Crystal & Space group & Functional & Magnon bandwidth [meV] \\
\hline
NbCoCuNi & #216 & ML-r2SCAN & 194 \\
Rb$_{2}$RaNiF$_{6}$ & #225 & ML-r²SCAN+U & 0.95 \\